Q: What does an ML model of the study of a defect (r²SCAN, against HSE06's band edges) give for a hydrogen interstitial (H$_{\mathrm{i}}$) in KY$_{5}$O$_{8}$ in P4$_{3}$32 (remark: further charges may be stable)?
A: The defect's formation energy in mid-gap, under the growth that favours it is 0.71 eV.

Task: estimate the ML-r²SCAN with HSE06 band edges result for a copper substitutional on strontium (CuSr) in Ba$_{6}$SrZr(BO$_{3}$)$_{6}$ in R$\bar{3}$ (defect formation energy minimized over growth conditions) (remark: further charges may be stable).
Answer: formation energy with Fermi level in mid gap 0.95 eV

Task: estimate the ML model of the study of a defect (r²SCAN+rVV10, against HSE06's band edges) result for a potassium interstitial (K$_{\mathrm{i}}$) in CuBe$_{2}$AlTe$_{4}$ in Pmn2$_{1}$ (remark: further charges may be stable).
Answer: defect's formation energy in mid-gap, under the growth that favours it 3.77 eV

Task: estimate the ML-r²SCAN+rVV10 with HSE06 band edges result for a gallium substitutional on arsenic (GaAs) in SiAs$_{2}$ (silicon diarsenide) in Pbam (defect formation energy minimized over growth conditions) (remark: further charges may be stable).
Answer: formation energy with Fermi level in mid gap 1.19 eV